Machine-learning estimates, not calculations

1. ZrGe$_2$(001)/K$_2$SO$_4$(001) stack: ML-predicted r2SCAN+rVV10 (remark: this method failed a lab check: work of separation) work of separation 0.66 J/m²
2. Mg(10-11)/cubic TaN(100) stack: ML-predicted r2SCAN+rVV10 work of separation 1.78 J/m²
3. ScSb(100)/BiInO$_3$(110) stack: ML-predicted r2SCAN+rVV10 (remark: this method failed a lab check: work of separation) work of separation 0.99 J/m²
4. Co$_2$MnGa(100)/Hf$_3$AlN(001) stack: ML-predicted r2SCAN+rVV10 work of separation 4.42 J/m²
5. Nb(110) on a caesium chloride-structured RuSi(110) substrate: ML-predicted r2SCAN+rVV10 (remark: this method has passed no lab check, and failed one on pairs that react) work of separation 4.2 J/m²
6. LaGa$_2$(10-11)/ScAl$_3$(110) stack: ML-predicted r2SCAN+rVV10 work of separation 2.09 J/m²
7. Pb(111) on a CuAl2-structured Ta$_2$B(101) substrate: ML-predicted r2SCAN+rVV10 (remark: this method has passed no lab check, and failed one on pairs that react) work of separation 2.36 J/m²
8. Fe(110)/LaCuOSe(101) stack: ML-predicted r2SCAN+rVV10 (remark: this method failed a lab check: work of separation) work of separation 1.85 J/m²
9. Al3Sc(111) on K-ended KMgF3(001) (cubic perovskite structure): ML-predicted r2SCAN+rVV10 (remark: this method failed a lab check: a work of adhesion's change between two substrates) work of separation 0.32 J/m²
10. V$_3$Si(100)/Co$_2$MnSi(110) stack: ML-predicted r2SCAN+rVV10 work of separation 4.13 J/m²
11. Nb(110)/ScB$_{12}$(111) stack: ML-predicted r2SCAN+rVV10 work of separation 6.98 J/m²
12. LaNi$_2$(100)/WC(10-10) stack: ML-predicted r2SCAN+rVV10 work of separation 3.81 J/m²
13. YH$_2$(111)/TiTc(110) stack: ML-predicted r2SCAN+rVV10 work of separation 2.49 J/m²
14. Al$_3$Sc(111) on a tugarinovite-structured WO$_2$(111) substrate: ML-predicted r2SCAN+rVV10 (remark: this method has passed no lab check, and failed one on pairs that react) work of separation 1.88 J/m²
15. MoC(10-10)/BAs(110) stack: ML-predicted r2SCAN+rVV10 (remark: this method failed a lab check: work of separation) work of separation 2.73 J/m²
16. P213 PdGa(110) on P63/mmc Re(10-11): ML-predicted r2SCAN+rVV10 work of separation 3.93 J/m²
17. MoSi$_2$(101)/Ti$_2$InN(0001) stack: ML-predicted r2SCAN+rVV10 work of separation 4.38 J/m²
18. IrGe(001)/AgInSe$_2$(101) stack: ML-predicted r2SCAN+rVV10 (remark: this method failed a lab check: work of separation) work of separation 1.27 J/m²
19. P3121 BiPO4(10-10) on Fm-3m RbBr(110): ML-predicted r2SCAN+rVV10 work of separation 0.42 J/m²
20. HgF$_2$(110)/BaSiN$_2$(010) stack: ML-predicted r2SCAN+rVV10 work of separation 1.28 J/m²
21. NiSi(001)/GeF$_2$(100) stack: ML-predicted r2SCAN+rVV10 (remark: this method failed a lab check: work of separation) work of separation 1.12 J/m²
22. TiN(001) on a molybdenum disilicide-structured WSi$_2$(110) substrate: ML-predicted r2SCAN+rVV10 (remark: this method has passed no lab check, and failed one on pairs that react) work of separation 2.02 J/m²
23. BiFeO$_3$(11-20)/Ga$_2$Se$_3$(010) stack: ML-predicted r2SCAN+rVV10 work of separation 1.25 J/m²
24. HfSi$_2$(010)/Hf$_2$Te(100) stack: ML-predicted r2SCAN+rVV10 work of separation 2.59 J/m²
25. ScNi$_2$(100)/GaGeTe(0001) stack: ML-predicted r2SCAN+rVV10 (remark: this method failed a lab check: work of separation) work of separation 1.57 J/m²
26. Mg$_3$NF$_3$(100)/PtS$_2$(0001) stack: ML-predicted r2SCAN+rVV10 work of separation 0.55 J/m²
27. TaO$_2$(100)/Ni$_3$Si(111) stack: ML-predicted r2SCAN+rVV10 work of separation 1.66 J/m²
28. Pm-3m SrTl(110) on Pm-3m ScF3(110): ML-predicted r2SCAN+rVV10 (remark: this method failed a lab check: work of separation) work of separation 1.22 J/m²
29. Pm-3m TbHg(100) on I4/mmm TiAl3(101): ML-predicted r2SCAN+rVV10 work of separation 2.76 J/m²
30. Pm-3m VRh3(100) on C2/m TaSb2(20-1): ML-predicted r2SCAN+rVV10 work of separation 3.1 J/m²
31. P63/mmc Os(10-10) on Fm-3m HgPo(100): ML-predicted r2SCAN+rVV10 work of separation 2.37 J/m²
32. V(110)/cubic GeTe(110) stack: ML-predicted r2SCAN+rVV10 (remark: this method failed a lab check: work of separation) work of separation 2.83 J/m²